According to ML-DFT-r2SCAN, In2SrP2(0001) (P6_3/mmc) has a ΔE_N* (r2SCAN) of 0.5 eV.